Estimates, from a fitted model

# ML-estimated hardness [GPa]; ML-estimated formation enthalpy per atom [eV/atom]; ML-estimated shear modulus [GPa]
HfSnRu2 (Fm-3m, #225) 8 -0.69 120
Co0.0736Fe4Sb12.04Mn0.8464 (Im-3, #204) 4.1 -0.10 53
NbSi3 11 -0.45 140
Ge3Mo 6.6 -0.13 100
FeBMo 16 -0.37 160
Ga0.99Rh0.01 2.6 -0.08 34
Tl2S3 0.63 -0.24 10
SiB2S5 3.7 -0.64 15
Hf2AgHSe5 2.2 -1.00 19
Cd0.82Mg0.18 0.9 -0.03 17
OsGe2 7.8 -0.10 100
BaSbTe 1.9 -1.26 19
LaNi4.6Fe0.4 5.1 -0.26 59
V0.62Zr0.38C 29 -0.71 180
Ba2LiGe2In 2.7 -0.60 25
AgHgAsO3 2.0 -0.84 17
Ti2NiC 8 -0.65 90
H19NO21 0.71 -0.50 6.4
Tl2HgSnSe2S2 (C2, #5) 0.8 -0.37 12
AlCd 0.9 0.04 19
Ir5Ge3 8 -0.25 80
P6O7 3.7 -1.81 13
Zr0.9Y0.1O1.926 14 -3.80 80
Tl2Sn(AsO3)2 1.6 -1.35 21